GaP0.1875Sb0.8125/InAs0.5625P0.4375 on InP(001)
functional: ML-HSE06 with spin–orbit coupling
remark: this method failed a lab check
hole barrier from the first layer into the second: 0.70 eV

C12H12Br2N2Zn (P-1)
functional: ML-r2SCAN+rVV10 and HSE06
static dielectric constant: 4.06